Approximate values from a learned model for real and hypothetical materials

We ran ML-r2SCAN+rVV10 with HSE06 band edges on 4H SiC(0001)B on P63mc BeO(10-10) and found that its VBM of the film relative to the substrate is 3.11 eV. When Fm-3m Li3Sb(110) on Pnnm RuAs2(001), fit 2 is calculated with ML-r2SCAN+rVV10 with HSE06 band edges, the VBM of the film relative to the substrate is 0.27 eV. When a NdS$_2$(100) (P2$_1$/c)/CuAlTe$_2$(001) (I$\bar{4}$2d) heterostructure, coincidence cell 2 is calculated with ML-r2SCAN+rVV10 with HSE06 band edges (remark: 4f levels left out), the VBM of the film relative to the substrate is -0.37 eV. We ran ML-r2SCAN+rVV10 with HSE06 band edges on a Li$_2$S(110) (Fm$\bar{3}$m)/TiO$_2$(110) (P4$_2$/mnm) heterostructure and found that its VBM of the film relative to the substrate is 1.57 eV. We ran ML-r2SCAN+rVV10 with HSE06 band edges on a Li$_2$Se(111) (Fm$\bar{3}$m)/ZnTe(110) (F$\bar{4}$3m) heterostructure and found that its VBM of the film relative to the substrate is -0.04 eV. We ran ML-r2SCAN+rVV10 with HSE06 band edges on Fm-3m SrSe(100) on P-3m1 SrZn2P2(0001) and found that its VBM of the film relative to the substrate is -1.10 eV. We ran ML-r2SCAN+rVV10 with HSE06 band edges on a Bi$_2$Te$_2$S(0001) (R$\bar{3}$m)/SiSn(110) (F$\bar{4}$3m) heterostructure and found that its VBM of the film relative to the substrate is -0.69 eV. We ran ML-r2SCAN+rVV10 with HSE06 band edges on a BiOF(001) (P4/nmm)/ZrO$_2$(001) (P4$_2$/nmc) heterostructure and found that its VBM of the film relative to the substrate is 0.10 eV. When a Sr$_3$GeO(100) (Pnma)/CuInS$_2$(110) (I$\bar{4}$2d) heterostructure, coincidence cell 2 is calculated with ML-r2SCAN+rVV10 with HSE06 band edges, the VBM of the film relative to the substrate is 0.94 eV. We ran ML-r2SCAN+rVV10 with HSE06 band edges on a Mg$_2$Si(111) (Fm$\bar{3}$m)/Cu$_3$NbS$_4$(110) (P$\bar{4}$3m) heterostructure and found that its VBM of the film relative to the substrate is 1.72 eV. When a ZnS(110) (F$\bar{4}$3m)/MoTe$_2$(0001) (P6$_3$/mmc) heterostructure is calculated with ML-r2SCAN+rVV10 with HSE06 band edges, the VBM of the film relative to the substrate is -1.56 eV. When Ima2 Ca2Al2O5(010) on Fd-3m Si(100), fit 2 is calculated with ML-r2SCAN+rVV10 with HSE06 band edges, the VBM of the film relative to the substrate is -3.31 eV. When a CrGeTe$_3$(0001) (R$\bar{3}$)/GeSb$_2$Te$_4$(0001) (R$\bar{3}$m) heterostructure, coincidence cell 2 is calculated with ML-r2SCAN+rVV10 with HSE06 band edges, the VBM of the film relative to the substrate is -0.47 eV. When a LaYO$_3$(100) (Pnma)/Ba$_3$As$_2$O$_8$(01$\bar{1}$2) (R$\bar{3}$m) heterostructure is calculated with ML-r2SCAN+rVV10 with HSE06 band edges, the VBM of the film relative to the substrate is 1.18 eV. We ran ML-r2SCAN+rVV10 with HSE06 band edges on an InGaO$_3$(11$\bar{2}$0) (P6$_3$/mmc)/AgSbF$_6$(100) (Ia$\bar{3}$) heterostructure and found that its VBM of the film relative to the substrate is 0.59 eV. We ran ML-r2SCAN+rVV10 with HSE06 band edges on a GaAs(111)A (F$\bar{4}$3m)/AgInS$_2$(110) (I$\bar{4}$2d) heterostructure and found that its VBM of the film relative to the substrate is 0.86 eV. When a Ga$_2$O$_3$(100) (C2/m)/GeS(100) (Pnma) heterostructure is calculated with ML-r2SCAN+rVV10 with HSE06 band edges, the VBM of the film relative to the substrate is -2.82 eV. We ran ML-r2SCAN+rVV10 with HSE06 band edges on a Ca$_3$SnO(100) (Pm$\bar{3}$m)/La$_2$O$_2$Se(0001) (P$\bar{3}$m1) heterostructure and found that its VBM of the film relative to the substrate is 3.23 eV. When a CaO$_2$H$_2$(0001) (P$\bar{3}$m1)/Xe(111) (Fm$\bar{3}$m) heterostructure is calculated with ML-r2SCAN+rVV10 with HSE06 band edges, the VBM of the film relative to the substrate is 2.01 eV. When a SrF$_2$(110) (Fm$\bar{3}$m)/La$_2$SiO$_5$(10$\bar{1}$) (P2$_1$/c) heterostructure is calculated with ML-r2SCAN+rVV10 with HSE06 band edges, the VBM of the film relative to the substrate is -2.77 eV. We ran ML-r2SCAN+rVV10 with HSE06 band edges on an IrP$_3$(100) (Im$\bar{3}$)/Ba$_2$ZrO$_4$(001) (I4/mmm) heterostructure and found that its VBM of the film relative to the substrate is 3.40 eV. When a K$_2$MgH$_4$(001) (I4/mmm)/MgGeP$_2$(001) (I$\bar{4}$2d) heterostructure is calculated with ML-r2SCAN+rVV10 with HSE06 band edges, the VBM of the film relative to the substrate is -0.93 eV. We ran ML-r2SCAN+rVV10 with HSE06 band edges on a MgAs$_4$(101) (P4$_1$2$_1$2)/ZrSe$_3$(001) (P2$_1$/m) heterostructure and found that its VBM of the film relative to the substrate is 0.24 eV. When a Mg$_2$Si(110) (Fm$\bar{3}$m)/AlNbO$_4$(110) (C2/m) heterostructure is calculated with ML-r2SCAN+rVV10 with HSE06 band edges, the VBM of the film relative to the substrate is 4.35 eV.